- CoTi48Si15 in P1, No. 1: ML-r2SCAN cohesive energy of the solid 5.19 eV atom⁻¹
- SnHf7S15 in Cm, No. 8: ML-r2SCAN+rVV10 cohesive energy of the solid 5.84 eV atom⁻¹
- Sc3GaN4 in Cmmm: ML-r2SCAN cohesive energy of the solid 5.91 eV atom⁻¹
- Al4MnLa in Cmcm, No. 63: ML-r2SCAN cohesive energy of the solid 3.92 eV atom⁻¹
- Bi3Nb5 in P63/mcm, No. 193: ML-r2SCAN cohesive energy of the solid 4.70 eV atom⁻¹
- RhNi11 in P-3m1, No. 164: ML-r2SCAN cohesive energy of the solid 4.72 eV atom⁻¹
- HgB2Se4 in C2/m, No. 12: ML-r2SCAN+rVV10 cohesive energy of the solid 3.59 eV atom⁻¹
- Ni3FeLa4CaNCl5 in Pmm2, No. 25: ML-r2SCAN cohesive energy of the solid 4.73 eV atom⁻¹
- MgSn6Cu in P-1: ML-r2SCAN cohesive energy of the solid 3.03 eV atom⁻¹
- Au12Ag2Cu19Pt3 in P2/m, No. 10: ML-r2SCAN cohesive energy of the solid 3.89 eV atom⁻¹
- SnAu2Ba2 in Immm, No. 71: ML-r2SCAN cohesive energy of the solid 3.61 eV atom⁻¹
- TcMnAcCa3N7 in P21/m, No. 11: ML-r2SCAN cohesive energy of the solid 5.02 eV atom⁻¹
- ZnSrB2O5 in C2, No. 5: ML-r2SCAN+rVV10 cohesive energy of the solid 6.03 eV atom⁻¹
- PtMo4 in R-3m, No. 166: ML-r2SCAN cohesive energy of the solid 5.74 eV atom⁻¹
- Ag2K2TlCl7 in I4/mmm, No. 139: ML-r2SCAN+rVV10 cohesive energy of the solid 2.92 eV atom⁻¹
- Ni4MnH in Cmmm, No. 65: ML-r2SCAN cohesive energy of the solid 4.16 eV atom⁻¹
- Zr2NiPdAu2In2 in P-4m2: ML-r2SCAN cohesive energy of the solid 4.51 eV atom⁻¹
- Au2LaF8 in I422, No. 97: ML-r2SCAN cohesive energy of the solid 3.96 eV atom⁻¹
- ZrNa2Si3Se9S3 in P21/m, No. 11: ML-r2SCAN cohesive energy of the solid 3.84 eV atom⁻¹
- ZrBiLiS4 in Imma, No. 74: ML-r2SCAN cohesive energy of the solid 4.31 eV atom⁻¹
- ZrVAl in I4/mmm: ML-r2SCAN cohesive energy of the solid 4.99 eV atom⁻¹
- Zn6Tl in P42/n, No. 86: ML-r2SCAN+rVV10 cohesive energy of the solid 1.71 eV atom⁻¹
- AuNS2 in P3m1, No. 156: ML-r2SCAN cohesive energy of the solid 3.24 eV atom⁻¹
- TaTi2Te6 in P-42m, No. 111: ML-r2SCAN+rVV10 cohesive energy of the solid 4.28 eV atom⁻¹
- Ni3Cu3In5MnLa2 in Imm2, No. 44: ML-r2SCAN cohesive energy of the solid 3.77 eV atom⁻¹
- BaAgPS4 in P21/m, No. 11: ML-r2SCAN+rVV10 cohesive energy of the solid 4.04 eV atom⁻¹
- CrAuAl2 in R3m: ML-r2SCAN cohesive energy of the solid 3.76 eV atom⁻¹
- Sn2La3Ca3O12 in Ia-3d, No. 230: ML-r2SCAN cohesive energy of the solid 5.85 eV atom⁻¹
- Pd17Nb4Te4 in Cm, No. 8: ML-r2SCAN cohesive energy of the solid 4.57 eV atom⁻¹
- Li5As6O18 in P1, No. 1: ML-r2SCAN cohesive energy of the solid 4.24 eV atom⁻¹
- HgCo5Te2 in I4/mmm, No. 139: ML-r2SCAN cohesive energy of the solid 3.43 eV atom⁻¹
- AlNi3Ge2 in Pna21, No. 33: ML-r2SCAN+rVV10 cohesive energy of the solid 4.81 eV atom⁻¹